Values estimated by a neural network for known or invented materials.

compound	symmetry	system	method	remark	result
stack of two Mn$_{2}$Ga$_{2}$S$_{5}$ monolayers	-	-	ML-r2SCAN+rVV10	this method failed a lab check	work of adhesion (W$_{ad}$) 0.273 J/m2
cubic SrTiO$_{3}$(110)/tetragonal Zn$_{3}$P$_{2}$(100), fit 3	-	-	ML-r2SCAN+rVV10 with HSE06 band edges	-	valence band offset ΔE$_{v}$ (positive if lower in Zn$_{3}$P$_{2}$) -3.03 eV
cubic Ca$_{2}$Ta$_{2}$O$_{7}$(110)/cubic SnTe(100) interface	-	-	ML-r2SCAN+rVV10	this method failed a lab check	ideal work of separation (W$_{sep}$) 0.45 J/m2
tetragonal Hf$_{5}$Te$_{4}$(100)/cubic BAs(111)B interface, fit 2	-	-	ML-r2SCAN+rVV10 with HSE06 band edges	this method failed a lab check	E$_{c}$ − E$_{F}$ at the interface 1.40 eV
magnesium hafnium niobium oxide (Mg$_{16}$Hf$_{7}$NbO$_{32}$)	C2/m	-	ML-evGW0	-	estimated band gap 2.73 eV
LiPr$_{2}$TeO$_{6}$	P2$_{1}$/c	-	ML-r²SCAN	-	m$_{h}$ 6.1 m_0
Cr(110)/BaWO$_{4}$(001) (scheelite structure) interface	-	-	ML-r2SCAN+rVV10 with HSE06 band edges	-	E$_{c}$ − E$_{F}$ at the interface 1.50 eV
Hf$_{0.6}$Nb$_{0.4}$O$_{2.2}$/1L-MoS$_{2}$	-	-	ML-r2SCAN with hybrid band edges	a learned potential made the glass; this method failed a lab check	CBO (Hf$_{0.6}$Nb$_{0.4}$O$_{2.2}$ relative to MoS$_{2}$) 1.15 eV
stack of two AlTe monolayers	-	-	ML-r2SCAN+rVV10	this method failed a lab check	work of adhesion (W$_{ad}$) 0.215 J/m2
amorphous La-P-Ge-Se (26 at.% P, 25 at.% Ge and 11 at.% Se, balance La)	-	-	ML-r²SCAN	a learned potential made the glass	ε(0) 22.9
YSbO$_{4}$ (1 0 1)	I4$_{1}$/amd	from the bulk band edges	ML-HSE	-	valence band maximum below the vacuum level 6.98 eV
yttrium nickel telluride (Y$_{4}$NiTe)	Pnma	$\mathrm{v_{Te}}^{0}$, tellurium-rich environment	ML-r2SCAN+rVV10	-	ΔE$_{f}$ 4.38 eV
titanium dioxide	P4$_{2}$/mnm	$\mathrm{Sc_{Ti}}$, Δμ at the growth limit of lowest defect ΔH$_{f}$	ML-r2SCAN with HSE06 band edges	further charges may be stable	formation energy with the Fermi level at midgap 0.37 eV
La(111)/Li$_{3}$PO$_{4}$(110) (lithiophosphate structure) interface	-	-	ML-r2SCAN+rVV10	this method failed a lab check	separation work 0.66 J/m2
chromium niobium fluoride (CrNbF$_{6}$)	P$\bar{1}$	-	ML-r2SCAN+U	-	m$_{h}$ 9.2 m_0
zirconium titanium carbide (ZrTiC)	Pmmn	(0 1 0) surface plane	ML-r²SCAN	-	surface energy per unit area 1.85 J/m2
aluminum indium iron arsenide (Al$_{3}$In$_{4}$FeAs$_{8}$)	Pnma	-	ML-r2SCANh	-	clamped-ion dielectric permittivity ε(∞) 10.8
Ca$_{2}$AgHg$_{4}$Pt$_{2}$Au$_{17}$	I4/mmm	-	ML-r²SCAN	-	electron-phonon resistivity at 300 K 12.5 μΩ·cm
Fm-3m LiBr(100) on P-3m1 SrZn2P2(0001)	-	-	ML-r2SCAN+rVV10	this method failed a lab check	ideal work of separation (W$_{sep}$) 0.46 J/m2
lutetium tantalum oxide (LuTa$_{3}$O$_{9}$)	P2$_{1}$/m	$\mathrm{C_{i}}$	an ML model of the study of a defect (r2SCAN, against HSE06's band edges)	further charges may be stable	E$_{form}$ (mid-gap Fermi level, growth conditions favoring the defect) 0.72 eV
Pd3P2S8	P-3m1	Cl on S's site	ML-DD-RSH-CAM	further charges may be stable	charge-state transition level (+/0) referenced to the VBM 2.30 eV
HoFe₂B₂	No. 139	-	ML-r²SCAN	without LO-TO splitting	highest-frequency Γ mode without LO–TO splitting 606 1/cm
cesium niobium oxide (Cs$_{3}$Nb$_{4}$O$_{12}$)	Im$\bar{3}$m	(1 1 0) surface plane	ML-r2SCAN+rVV10	-	surface energy per unit area 0.66 J/m2
Au2Pb on InGaAs2(001)	-	-	ML-r2SCAN with HSE06 band edges	this method failed a lab check	E$_{c}$ − E$_{F}$ at the interface 0.07 eV